crystal; symmetry; system; functional; result
CrAl3(201) slab; Pmmn, #59; -; ML-RPBE; RPBE-calculated adsorption energy E_ads for CO -1.1 eV
YMnNi2Ge2(01-11) slab; P-3m1, #164; -; an ML model of the study of adsorption in HSE06 (starting from r²SCAN's structures); E_ads(N) from HSE06 -0.5 eV
Mn4Si3(11-21) slab; P-31m, #162; -; ML-RPBE; O adsorption energy (RPBE) -0.7 eV
strontium nickel molybdate(111) slab; Fm-3m, #225; -; an ML model of the study of adsorption in HSE06+D4 (starting from r²SCAN's structures); adsorption energy of hydrogen from HSE06 with the D4 dispersion correction -0.6 eV
PdPtSi2; P21/m; (001) surface; ML-RPBE; S adsorption energy (RPBE) -0.8 eV
CaRh6Si2; P4/mmm; (102) surface; ML-RPBE; O adsorption energy (RPBE) -0.4 eV
Hf4InGaC2(011) slab; Pmma, #51; -; ML-r2SCAN meta-GGA; DFT-r2SCAN adsorption energy of atomic fluorine -2.6 eV
Ac3CuGa2(011) slab; Pnma, #62; -; an ML model of the study of adsorption in HSE06 (starting from r²SCAN's structures); HSE06 adsorption energy of OH -2.2 eV
CaBa4Sn2; I4/mcm; (100) surface; ML-RPBE; RPBE-calculated adsorption energy E_ads for OH -2.3 eV
ZnBi3N2(10-10) slab; P6_3/mmc, #194; -; ML-r2SCAN meta-GGA; DFT-r2SCAN adsorption energy of atomic chlorine -1.1 eV
Ca4YAu5(112) slab; P4/mmm, #123; -; ML-RPBE; H adsorption energy (RPBE) -0.2 eV
Li2HfTiIr4(110) slab; Immm, #71; -; an ML model of the study of adsorption in HSE06+D4 (starting from r²SCAN's structures); adsorption energy of hydrogen from HSE06 with the D4 dispersion correction -1.4 eV
Hf15RuO32(100) slab; P1, #1; -; an ML model of the study of adsorption in HSE06+D4 (starting from r²SCAN+rVV10's structures); E_ads of CO (HSE06+D4) -1.1 eV
YFeBC; Pmc21; (110) surface; ML-RPBE; C adsorption energy (RPBE) 1.8 eV
La3Pt4Ga7(123) slab; Immm, #71; -; an ML model of the study of adsorption in HSE06+D4 (starting from r²SCAN's structures); E_ads of CO (HSE06+D4) -1.2 eV
Y6AuSe5; P-3m1; (01-14) surface; an ML model of the study of adsorption in HSE06+D4 (starting from r²SCAN+rVV10's structures); E_ads of CO (HSE06+D4) -1.3 eV
Ag3Mo4(201) slab; C2/m, #12; -; ML-RPBE; H adsorption energy (RPBE) -0.2 eV
Ni2MnN3(010) slab; Imm2, #44; -; an ML model of the study of adsorption in HSE06+D4 (starting from r²SCAN's structures); adsorption energy of oxygen from HSE06 with the D4 dispersion correction 1.6 eV
MgPtIn; F-43m; (111) surface; ML-RPBE; RPBE-calculated adsorption energy E_ads for CO -0.9 eV
BaCu4Te3; Cmcm; (130) surface; ML-RPBE; C adsorption energy (RPBE) 4.5 eV
La2Mn7NbGe3Pd6(01-1) slab; P-1, #2; -; ML-RPBE; H adsorption energy (RPBE) -0.6 eV
NbB5O10(001) slab; P2_1/c, #14; -; ML-RPBE; H adsorption energy (RPBE) 0.6 eV
Fe12In6TaTe12(010) slab; P-1, #2; -; an ML model of the study of adsorption in HSE06 (starting from r²SCAN's structures); E_ads(H) from HSE06 -0.2 eV
TaNi2Rh(001) slab; I4/mmm, #139; -; an ML model of the study of adsorption in HSE06+D4 (starting from r²SCAN's structures); adsorption energy of oxygen from HSE06 with the D4 dispersion correction -1.0 eV